Rough figures, taken from calculations and perturbed at random

Formula, Symmetry, Case, Functional, Remark, Transition level (−1/−4) above E_v [eV]
HfZrO4, Pc, "Sc on Hf's site next to Ta on Hf's site, an ordered alloy", approximate HSE06, some electrons of Sc_Hf–Ta_Hf(-4) may be the host's own, 5.5